Surrogate-model predictions

crystal & method & remark & result \\
\hline
P63/mmc Zn(0001) on P63/mcm Sc5Ge3(0001) & ML-r2SCAN+rVV10 & - & work of interfacial separation 2.17 J/m² \\
tetragonal CdZnTe$_{2}$ (112) [zincblende (110)] on a monoclinic BaBiO$_{3}$ (010) substrate & ML-r2SCAN+rVV10 & - & work of interfacial separation 0.95 J/m² \\
W$_{5}$Si$_{3}$ (101) (W5Si3 structure)/Al (111) interface & ML-r2SCAN+rVV10 & this method has passed no lab check, and failed one on pairs that react & work of separation (WoS) 3.3 J/m² \\
orthorhombic RuB$_{2}$ (110) on a cubic LaPt$_{2}$ (100) substrate & ML-r2SCAN+rVV10 & - & work of interfacial separation 3.15 J/m² \\